Properties predicted by machine learning

- Al<sub>9</sub>Be<sub>2</sub>C<sub>9</sub>Cr<sub>13</sub>Ti<sub>3</sub> (P1, triclinic): ML-DFT (r2SCAN) maximum integrated spin magnetization within an atomic sphere 1.5 μ_B